Neural-network predictions for possibly hypothetical materials (not first-principles results)

Ba4Sn3O10(110) (I4/mmm, No. 139), from the bulk band edges / ML-r²SCAN / E_vac − E_VBM 6.27 eV
Be7P3ON9(110) (Pmm2, No. 25), from the bulk band edges / ML-r²SCAN / E_vac − E_VBM 6.76 eV
Bi3CaRhO6 (R-3c), (11-23) surface, from the bulk band edges / ML-r²SCAN / E_vac − E_VBM 4.07 eV
Rb4PoO4 (P-1), (010) surface, from the bulk band edges / ML-HSE / E_vac − E_VBM 3.67 eV